Estimates for ideal, clean interfaces

Task: estimate the surrogate r²SCAN+rVV10 result for monoclinic bismuth dioxide (111)/cubic zinc sulfide (111)A.
Answer: work of separation 1.12 J/m²

Task: estimate the surrogate r²SCAN+rVV10 result for CsCl-type HoRh(110)/tetragonal bismuth oxyselenide (103) (remark: this method failed a lab check: work of separation).
Answer: work of separation 2.36 J/m²

Task: estimate the surrogate r²SCAN+rVV10 result for orthorhombic calcium titanate (001)/tetragonal strontium tungstate (112).
Answer: work of separation 0.67 J/m²

Q: What does surrogate r²SCAN+rVV10 give for monoclinic tantalum oxynitride (100)/monoclinic titanium trisulfide (001)?
A: The work of separation is 0.29 J/m².